Learned estimates of DFT results for real and hypothetical materials (not calculations):

[ML-r2SCAN+rVV10] Ca3STe2 (Immm): formation energy = -2.06 eV/atom
[ML-r2SCAN] Sr7Ni2Ge7Pd15Pt2 (P-6m2): formation energy = -0.66 eV/atom
[ML-r2SCAN] Sm3Y20Co3IrPt (C2): formation energy = -0.19 eV/atom
[ML-HSE06+D3] AgMgTe4TlZn (I-4): formation energy = -0.45 eV/atom